{"compound": "V2NiRh", "space_group": "P4/mmm, #123", "method": "ML-DFT (r2SCAN)", "estimated electronic band gap [eV]": 0.00}
{"compound": "Na3AlVCrPd9Ru", "space_group": "Pmm2, #25", "method": "ML-DFT (r2SCAN)", "bulk modulus K [GPa]": 104}
{"compound": "β-Al0.75In0.5Ga0.75O3/β-Al0.75In0.25GaO3 heterojunction on β-Al1.5Ga0.5O3(010)", "method": "an ML model of a dielectric-dependent hybrid + SOC", "remark": "this method failed a lab check", "E_v(β-Al0.75In0.5Ga0.75O3) - E_v(β-Al0.75In0.25GaO3) [eV]": 0.07}
{"compound": "KEuPS4", "space_group": "Pnma, #62", "method": "ML-r²SCAN+rVV10", "hole effective mass [m_0]": 21.0}